## Zn3MoN4 (space group No. 31), Mo_{Zn} defect
ML-r²SCAN with HSE06 band edges results
remark: further charges may be stable
(+/0) CTL above the VBM: 2.55 eV

## MgGe2WO8 (space group C2/m)
ML-r2SCAN results
average electron effective mass: 1.10 m_0

## MnHfPd4Si2 (space group No. 6)
ML-r2SCAN results
G-modulus: 55 GPa

## Cs4Li2CaMn5F18 (space group No. 43)
ML-r²SCAN+U results
hole effective mass m_h*: 29.7 m_0